Estimates, from a fitted model

Columns: ML-estimated elastic constant C11 [GPa]; ML-estimated modulus of rigidity [GPa]
Co0.15Pd0.85: 228 59
Ta0.85Ti0.15C0.98: 655 220
BeEr2: 101 32
CeCo4Ga12: 198 64
Rh2SeO6: 247 68
Co2HfSrO5: 253 68
CaAs2F12: 29.2 9
Ge7Pt3: 213 51
Ti0.81Ta0.19: 150 33
SmNi2B2C: 289 77
CdNaF3: 116 23
MgClF: 112 29
K6IBr3O14: 40.9 13
Mn4SI6: 33.5 10
AlNi0.89Cu0.11 (No. 221): 211 74
Si0.13Ge0.87: 127 53